Please note that all values here are machine-learned estimates of the indicated method's results, not actual calculations or measurements. Some random noise has been added.

What does ML-r2SCAN+rVV10 give for the relaxed work of separation (cost per unit area of detaching the film, with the impurity on the more favourable face) of the interface between Au(111) and NbN(001) (rock salt structure) containing 11.3 atoms/nm² of P (remark: this method has passed no lab check, and failed one on pairs that react)? 1.3 J/m2.
The ML-r2SCAN number for the relaxed adhesion energy (work per area to split the interface, minimized over which surface keeps the impurity) of Pt(111) bonded to polar orthorhombic hafnia-type ZrO2(210) with 6.0 Si atoms per square nanometre in between (remark: not checked against measurements) is 1.65 J/m2.
For a system consisting of a film of Cr(110) on Pd2Si(11-21) (Fe2P structure) with 0.81 ML of C at the interface (remark: this method has passed no lab check, and failed one on pairs that react), the ML-r2SCAN+rVV10 relaxed work of separation is 1.78 J/m2.
For the Ba(110)/TaN-ended Ta2N(10-11) (ε-Fe2N structure) interface after the addition of Si at an areal density of 9.9 nm^-2 (remark: this method has passed no lab check, and failed one on pairs that react), the impurity-modified work of separation at the ML-r2SCAN+rVV10 level of theory is 2.0 J/m².
For the interfacial work of separation (both surfaces relaxed, impurity retained by the one that binds it more strongly) of Cd(0001)/B-ended CuAl2-type Mo2B(001) with S at 0.53 monolayer coverage between film and substrate (remark: not checked against measurements), ML-r2SCAN yields 0.1 J/m².
For a system consisting of Pb(001) deposited over H at a dose of 1.3e15 cm^-2 on TiO2-ended SrTiO3(001) (cubic perovskite structure) (remark: this method failed a lab check: a work of adhesion's change between two substrates), the ML-r2SCAN+rVV10 work of separation is 0.2 J/m².
We consider the Cu(001)/rock salt-type VN(110) interface with 4.9e14 C atoms per square centimetre (remark: this method has passed no lab check, and failed one on pairs that react), for which the ML-r2SCAN+rVV10 relaxed separation work is about 2.5 J/m².
The entry for Au(111) on Nb-ended aluminium diboride-type NbB2(0001) with Ti at 0.62 monolayer coverage where the two meet (remark: this method has passed no lab check, and failed one on pairs that react) records the ML-r2SCAN+rVV10 relaxed work of adhesion as 4.27 J/m².
Method: ML-r2SCAN+rVV10; property: work of adhesion (energy per area to part the interface into relaxed surfaces, leaving the impurity where the energy is lower); structure: TiO2-ended cubic perovskite-type SrTiO3(001) covered first with S at a coverage of 1/3 ML and then with NiAl(110) (remark: this method failed a lab check: a work of adhesion's change between two substrates); value: about 0.47 J/m2.
Here the relaxed work of adhesion for the Cu(001)-on-SnO(001) (litharge structure) interface carrying 3.5 Al atoms per square nanometre (remark: this method failed a lab check: a work of adhesion's change between two substrates) is given by ML-r2SCAN+rVV10 as 1.14 J/m².
